A fitted model's guesses for known or invented materials (not calculations):

Cs2W2O7 (P21/c)
functional: ML-r2SCANh
electronic permittivity: 3.64

CuYS2 (Pnma), Mg_Cu defect
functional: ML-HSE06
remark: further charges may be stable
transition level above valence band (+1/0): 2.63 eV

Zr64Nb12Si14B10 metallic glass (at.%)
functional: ML-r²SCAN
remark: a learned potential made the glass; the modulus is about 15% above a fully relaxed glass's
Young's modulus: 104 GPa

W58Al15Si27 metallic glass (at.%)
functional: ML-r²SCAN
remark: a learned potential made the glass
density: 12.95 g/cm³

tetragonal Sn(100)/NiAs-type RhTe(10-10) interface
functional: ML-r2SCAN+rVV10
remark: this method failed a lab check
work of separation: 1.05 J/m²

TiPN3 (C2/c)
functional: ML-r²SCAN
remark: without LO-TO splitting
highest zone-center phonon frequency: 1058 cm-1

cadmium metaborate (P6_3mc)
functional: ML-HSEsol
estimated band gap: 5.03 eV

Rh5PtFe3 (P6/mmm), (0001) surface plane
functional: ML-RPBE
adsorption energy of OH by RPBE: 0.43 eV

Ag(111) on YF3(001) (β-YF3 structure)
functional: ML-r2SCAN+rVV10 with HSE06 band edges
electron barrier: 4.49 eV

Ba2RuRhZn2 (Cm)
functional: ML-r2SCAN+rVV10
bulk modulus: 42.9 GPa

chalcopyrite TlAgS2, Tl_S defect, in the growth that favours it most
functional: ML-r2SCAN with HSE06 band edges
remark: further charges may be stable
formation energy with Fermi level in mid gap: 1.18 eV

CdSi4 (Cmce)
functional: ML-r²SCAN
plasma frequency: 3.03 eV

Hf5Si3 deposited on Si(111), with Be segregation
functional: ML-r2SCAN with HSE06 band edges
remark: this method failed a lab check
electron barrier: 0.45 eV

ZnSc8Mg3S16 (Pmmm), (010) surface plane
functional: ML-r²SCAN
ionization energy: 6.27 eV

Te3Sb2As (P-62m)
functional: ML-r²SCAN
bulk modulus: 28.3 GPa

Bi3Te4 (C2/m), (100) surface
functional: ML-r2SCAN+rVV10
surface energy: 0.24 J/m2